Estimates, from a fitted model

# ML-estimated point of fusion [kelvins]; ML-estimated Debye characteristic temperature [K]; ML-estimated thermal conductivity [W/(m K)]; ML-estimated incompressibility [gigapascals]
SbOBr = 663 170 1.48 25.0
cobalt oxide CoO6 = 380 280 3.21 15.8
LuNiNb2 intermetallic = 1503 240 16.5 128
Pb3SO5 = 1051 170 1.35 32.2
EuSn2 intermetallic = 1208 190 11.2 44.8
rhodium europium sulfide Rh3Eu2S2 = 1637 250 5.3 98
MoO8SnY2 = 1830 420 3.03 136
Tb3Sb5O12 = 1359 300 2.13 64
platinum bromide PtBr2 (C2/c) = 675 120 3.59 18.0
Ce6AgIO12 = 1993 350 1.74 121
SrTb intermetallic = 1172 150 13.8 21.2
magnesium cadmium manganese germanide Mg0.85Cd0.15MnGe (P4/nmm) = 1200 340 2.48 66
TlSnBr3 = 523 120 0.325 17.9
rubidium cerium bromide Rb3Ce2Br9 = 930 140 0.65 16.6
ordered Mg0.5Cd0.5F2 = 1304 390 3.53 93
Er5Ti2 (C2/c) = 1423 200 4.61 52